Formula & Symmetry & System & Theory & Migration barrier [eV] \\
\hline
SrNi(MoO$_{4}$)$_{2}$ & R$\bar{3}$, #148 & Sr diffusion via vacancies, ion charge: 2, path: the easiest & ML-r²SCAN+U on a learned potential's paths & 2.3 \\
Na$_{2}$CaAsO$_{4}$ & P2$_{1}$/c, #14 & Ca diffusion via vacancies, ion charge: 2, path: the easiest & ML-r²SCAN on a learned potential's paths & 1.4 \\
Sr$_{2}$TiIrO$_{6}$ & Fm$\bar{3}$m, #225 & Sr diffusion via vacancies, path: the easiest & ML-r²SCAN on a learned potential's paths & 3.7 \\
Ti$_{2}$RhPd & P4/mmm, #123 & Pd diffusion via vacancies, path: the easiest & ML-r²SCAN on a learned potential's paths & 1.3 \\
CdGeP2 & I-42d & Cd migration by the interstitial mechanism, charge: 2, path: the easiest & ML-r²SCAN on a learned potential's paths & 0.2 \\
BaLa$_{2}$TiN$_{4}$ & Cmcm, #63 & N diffusion via vacancies, ion charge: -3, path: the easiest & ML-HSE06 on a learned potential's paths & 1.3 \\
MgZrPdCu & F$\bar{4}$3m, #216 & Pd diffusion via vacancies, path: the easiest & ML-r²SCAN on a learned potential's paths & 1.3 \\
Ga4Fe2Ni5Ge2 & R3m & Fe migration by the vacancy mechanism, path: the easiest & ML-r²SCAN+rVV10 on a learned potential's paths & 1.3 \\